# Machine-learning estimates (not calculations)

Mo(110) on MgAl2O4(001) (spinel structure); ML-r2SCAN+rVV10 with HSE06 band edges; n-SBH 2.8 eV
KRbS [Pnma], (101) surface; ML-DFT-PBEsol; ionization energy 2.8 eV
NiMgRh2IrZn [#123]; ML-DFT-r2SCAN; modulus of elasticity in shear 87 GPa
glassy Ga11Sb30Te12Se47 (at.%); ML-r2SCAN+D3 (remark: a learned potential made the glass); estimated electronic gap not counting tail states 1.4 eV
Pd3Se4(10-10) [#176]; ML-DFT-r2SCAN; r2SCAN-calculated adsorption energy E_ads for CO -1.0 eV
Sr2SnTe3 [P-3m1]; ML-r2SCAN+rVV10; hole effective mass 0.7 m_e
Hg2SrCa3Te6 [#12]; ML-r2SCAN+rVV10; modulus of elasticity in shear 17 GPa
Sr2CaSi2N2 [#11]; ML-DFT-r2SCAN; electron-phonon resistivity at 300 K 31 μΩ-cm
Ba3Ge2Si [#62]; ML-DFT-r2SCAN; estimated energy gap 0.0 eV
Y5Sc2Rh(151) [#63]; ML-DFT-PBEsol; vacuum work function 3.2 eV
CaAl(BO3)F2 [#194]; ML-DFT-r2SCAN; hole effective mass 4 m_e
R-3m LaCuO2(01-12) on Fm-3m Ir(100); ML-r2SCAN+rVV10 (remark: this method failed a lab check); work per unit area to separate the interface into two free surfaces 2.0 J m-2
YSbO4 [Cmmm], (010) surface; ML-DFT-r2SCAN; ionization energy 7.3 eV
BaSr2Ir(011) [#63]; ML-RPBE; energy of hydrogen adsorption with the revised Perdew–Burke–Ernzerhof (RPBE) functional -0.6 eV
BaV3O8 [Cm]; ML-DFT-r2SCAN; modulus of elasticity in shear 36 GPa
(BH4)2Sc2O4·H2O [P21212]; ML-r2SCAN+rVV10; hole effective mass 4 m_e